| Formula | Space group | Method | Result |
|---|---|---|---|
| NaTiSiSn2O9 | P2_1/c | ML-G0W0 with spin-orbit coupling | predicted band gap 3.35 eV |
| Y6Ag2Te8C15 | P-4m2 | ML-r2SCAN+rVV10 | shear modulus 38.1 GPa |
| indium monoxide | P4_12_12 | ML-DD-RSH-CAM with spin-orbit coupling | predicted band gap 3.05 eV |
| SrZn10Te2Au8 | Pca2_1 | ML-r2SCAN | bulk modulus 85 GPa |